Surrogate-model predictions for real and hypothetical materials.

When the crystalline CdNb–a-ZrO2 interface is calculated with ML-r2SCAN (remark: a learned potential made the glass; this method failed a lab check), the eWF is 3.7 eV.
We ran ML-r2SCAN on a dilute As impurity in zirconium (P63/mmc, hexagonal) and found that its dissolution energy from the elemental solute is -1.4 eV.